TiTaO4 in Cmm2; ML-HSE06; estimated band gap Eg 1.74 eV
C10H14Cl2N8Zr3 in P-1; ML-HSE06; estimated band gap Eg 3.94 eV
RbOs2O6 β-pyrochlore; ML-HSE06; estimated band gap Eg 0.00 eV
Gd15LuBi16O48 in R3; ML-HSE06; estimated band gap Eg 3.94 eV
Rh2Pt5Ge in Im-3m; ML-HSE06; estimated band gap Eg 0.00 eV
Li4Hf2MgNiO8 in Pmmm; ML-HSE06; estimated band gap Eg 4.70 eV
Ni12AlO26 in R-3; ML-HSE06; estimated band gap Eg 1.88 eV
K3Li9Ta4Po12O4 in P41; ML-HSE06; estimated band gap Eg 1.24 eV